A fitted model's guesses:

When Ti (0001) [P6₃/mmc]/Mg₂Sn (111) [Fm3̄m] is calculated with ML-r2SCAN+rVV10 (remark: this method failed a lab check), the work of separation per unit area is 1.97 J/m². We ran ML-r2SCAN+rVV10 on I-42m Ag2BaGeS4(100) on Pm-3m SrTiO3(100), fit 4 (remark: this method failed a lab check) and found that its work of separation per unit area is 0.55 J/m². We ran ML-r2SCAN+rVV10 on CuCrO₂ (011̄2) [R3̄m]/CaCd₂As₂ (101̄1) [P3̄m1] (remark: this method failed a lab check) and found that its work of separation per unit area is 0.78 J/m². We ran ML-r2SCAN+rVV10 on P63/mmc PtSb(10-11) on R-3m Bi4Te3(10-14) (remark: this method failed a lab check) and found that its work of separation per unit area is 1.30 J/m². We ran ML-r2SCAN+rVV10 on P63/mmc Ti2GaC(0001) on C2/m NbSb2(20-1) (remark: this method failed a lab check) and found that its work of separation per unit area is 3.34 J/m². When PbTiO₃ (100) [P4mm]/MgAl₂C₂ (101̄1) [P3̄m1] is calculated with ML-r2SCAN+rVV10 (remark: this method failed a lab check), the work of separation per unit area is 2.13 J/m². We ran ML-r2SCAN+rVV10 on GaAs (110) [F4̄3m]/RuB₂ (001) [Pmmn], fit 2 (remark: this method failed a lab check) and found that its work of separation per unit area is 1.98 J/m². When K₂Pt (110) [Fm3̄m]/ZnSnF₆ (112̄0) [R3̄] is calculated with ML-r2SCAN+rVV10 (remark: this method failed a lab check), the work of separation per unit area is 1.24 J/m². When Fd-3m C(100) on I-42d CdGeAs2(100) is calculated with ML-r2SCAN+rVV10 (remark: this method failed a lab check), the work of separation per unit area is 2.62 J/m². When Th₃N₄ (0001) [R3̄m]/BaSnO₃ (100) [Pm3̄m], fit 2 is calculated with ML-r2SCAN+rVV10 (remark: this method failed a lab check), the work of separation per unit area is 1.75 J/m². We ran ML-r2SCAN+rVV10 on BaSnO₃ (110) [Pm3̄m]/V₃S (110) [I4̄2m] (remark: this method failed a lab check) and found that its work of separation per unit area is 2.57 J/m². When BaHCl (001) [P4/nmm]/InAs (110) [F4̄3m] is calculated with ML-r2SCAN+rVV10 (remark: this method failed a lab check), the work of separation per unit area is 0.27 J/m². When Fm-3m PbS(100) on F-43m ZnSe(110) is calculated with ML-r2SCAN+rVV10 (remark: this method failed a lab check), the work of separation per unit area is 0.38 J/m². We ran ML-r2SCAN+rVV10 on Ti₉Se₂ (010) [Pbam]/Y₂MoO₆ (010) [C2/c] (remark: this method failed a lab check) and found that its work of separation per unit area is 2.23 J/m². We ran ML-r2SCAN+rVV10 on CaS (100) [Fm3̄m]/PbSe (111) [Fm3̄m] (remark: this method failed a lab check) and found that its work of separation per unit area is 0.37 J/m². When ZnAl₂Se₄ (100) [I4̄]/KCl (100) [Fm3̄m] is calculated with ML-r2SCAN+rVV10 (remark: this method failed a lab check), the work of separation per unit area is 0.12 J/m².